Estimates for ideal, clean interfaces

[ML-r²SCAN+rVV10] α-GaGeTe(0001) covered by cubic CaO(100): work of interfacial separation = 0.35 J m⁻²
[ML-r²SCAN+rVV10] tetragonal YSi2(001) covered by cubic LaSe(100): work of interfacial separation = 1.53 J m⁻²
[ML-r²SCAN+rVV10] cubic TiIr3(110) covered by cubic HoTl(100): work of interfacial separation = 4.78 J m⁻²
[ML-r²SCAN+rVV10] cubic AlAs(100) covered by cubic AgCl(100): work of interfacial separation = 1.41 J m⁻²
[ML-r²SCAN+rVV10] Fd-3m LaRu2(100) on Pbca PdSe2(001) (remark: this method failed a lab check: work of separation): work of interfacial separation = 2.81 J m⁻²
[ML-r²SCAN+rVV10] hexagonal MnAs(10-10) covered by orthorhombic Cr3C2(100): work of interfacial separation = 2.8 J m⁻²
[ML-r²SCAN+rVV10] I-42d CuAlS2(110) on P2/c InTaO4(010): work of interfacial separation = 1.17 J m⁻²
[ML-r²SCAN+rVV10] hexagonal Ti(0001) covered by tetragonal Hf2Si(211): work of interfacial separation = 4.25 J m⁻²
[ML-r²SCAN+rVV10] β-FeSi2(201) covered by delafossite PtCoO2(0001) (remark: this method failed a lab check: work of separation): work of interfacial separation = 5.49 J m⁻²
[ML-r²SCAN+rVV10] Y(0001) on a CrB-structured YSi(111) substrate (remark: this method has passed no lab check, and failed one on pairs that react): work of separation (WoS) = 2.09 J m⁻²
[ML-r²SCAN+rVV10] cubic ZrRh3(100) covered by fcc Co(111): work of interfacial separation = 4.3 J m⁻²
[ML-r²SCAN+rVV10] Im-3m V(110) on P42/mnm ZnF2(100) (remark: this method failed a lab check: work of separation): work of interfacial separation = 2.68 J m⁻²
[ML-r²SCAN+rVV10] fcc Cu(111) covered by C15 LuIr2(110): work of interfacial separation = 3.62 J m⁻²
[ML-r²SCAN+rVV10] chalcopyrite CuInTe2(110) covered by β-W(110) (remark: this method failed a lab check: work of separation): work of interfacial separation = 2.43 J m⁻²
[ML-r²SCAN+rVV10] trigonal Te(10-10) covered by tetragonal PrOI(001): work of interfacial separation = 0.19 J m⁻²
[ML-r²SCAN+rVV10] tetragonal CaMoO4(101) covered by tetragonal CuAl2(101) (remark: this method failed a lab check: work of separation): work of interfacial separation = 0.8 J m⁻²
[ML-r²SCAN+rVV10] SnSe(111) [Cmcm] covered by hexagonal YB2(11-20) (remark: this method failed a lab check: work of separation): work of interfacial separation = 2.08 J m⁻²
[ML-r²SCAN+rVV10] CsCl-type TbZn(110) covered by cubic LaMg(110): work of interfacial separation = 1.9 J m⁻²
[ML-r²SCAN+rVV10] tetragonal CdZnTe2(100) [zincblende (110)] covered by CdSb-type ZnAs(010): work of interfacial separation = 0.53 J m⁻²
[ML-r²SCAN+rVV10] tetragonal BaTiO3(110) covered by trigonal BaZnO2(01-12): work of interfacial separation = 1.76 J m⁻²
[ML-r²SCAN+rVV10] P63/mmc Ti3SiC2(0001) on Pm-3m SrMg(111): work of interfacial separation = 2.29 J m⁻²
[ML-r²SCAN+rVV10] Fm-3m ZrN(100) on Fm-3m Ag(111): work of interfacial separation = 1.73 J m⁻²
[ML-r²SCAN+rVV10] Pt(001) on a CrB-structured NbB(010) substrate (remark: this method has passed no lab check, and failed one on pairs that react): work of separation (WoS) = 5.64 J m⁻²
[ML-r²SCAN+rVV10] hexagonal WS2(0001) covered by tetragonal Sr3Ti2O7(001): work of interfacial separation = 0.43 J m⁻²